Approximate values from a learned model for possibly hypothetical materials (not calculations):

With ML-DFT-r2SCAN, we obtain for C$_{13}$O$_2$Sr$_2$ (P321) (remark: without LO-TO splitting) a highest Γ-point phonon frequency of 1532 cm-1.
Calculations on LaMg$_{11}$Zn (C2/m) with ML-DFT-r2SCAN (remark: without LO-TO splitting) yield a highest Γ-point phonon frequency of 326 cm-1.
Calculations on Li$_2$S$_2$Sr (P-3m1) with ML-DFT-r2SCAN (remark: without LO-TO splitting) yield a highest Γ-point phonon frequency of 372 cm-1.
With ML-r2SCAN+rVV10, we obtain for MgSnTe$_4$Zn (I-4) (remark: without LO-TO splitting) a highest Γ-point phonon frequency of 251 cm-1.
Calculations on As$_2$Bi$_2$Pd$_4$Zr$_3$ (I-42m) with ML-DFT-r2SCAN (remark: without LO-TO splitting) yield a highest Γ-point phonon frequency of 223 cm-1.
With ML-r2SCAN+rVV10, we obtain for Ag$_3$GaIn$_2$Mn$_6$Se$_{12}$ (C2/c) (remark: without LO-TO splitting) a highest Γ-point phonon frequency of 250 cm-1.
With ML-r2SCAN+U, we obtain for AgBiF$_4$ (P-62m) (remark: without LO-TO splitting) a highest Γ-point phonon frequency of 402 cm-1.
With ML-r2SCAN+rVV10, we obtain for AgAlLa$_2$Se$_5$ (Cmc2$_1$) (remark: without LO-TO splitting) a highest Γ-point phonon frequency of 395 cm-1.
Calculations on Rb6MgCl8 (Fm-3m) with ML-r2SCAN+rVV10 (remark: without LO-TO splitting) yield a highest Γ-point phonon frequency of 256 cm-1.
Calculations on BMoN (Pnma) with ML-DFT-r2SCAN (remark: without LO-TO splitting) yield a highest Γ-point phonon frequency of 999 cm-1.
Calculations on Tl$_2$CS$_3$ (thallium(I) trithiocarbonate) (P2$_1$/m) with ML-r2SCAN+rVV10 (remark: without LO-TO splitting) yield a highest Γ-point phonon frequency of 924 cm-1.
Calculations on CdO$_7$Si$_2$Sn$_2$ (P-42$_1$m) with ML-DFT-r2SCAN (remark: without LO-TO splitting) yield a highest Γ-point phonon frequency of 1025 cm-1.
Calculations on Ag$_3$F$_{13}$Fe$_2$Zr (P-1) with ML-DFT-r2SCAN (remark: without LO-TO splitting) yield a highest Γ-point phonon frequency of 601 cm-1.
With ML-r2SCAN+U, we obtain for Ca$_7$O$_{32}$TlW$_8$ (P-4) (remark: without LO-TO splitting) a highest Γ-point phonon frequency of 940 cm-1.
Calculations on GaN$_3$Sc$_2$ (P6$_3$/mmc) with ML-DFT-r2SCAN (remark: without LO-TO splitting) yield a highest Γ-point phonon frequency of 725 cm-1.
Calculations on KO$_6$WYZn (Ima2) with ML-DFT-r2SCAN (remark: without LO-TO splitting) yield a highest Γ-point phonon frequency of 875 cm-1.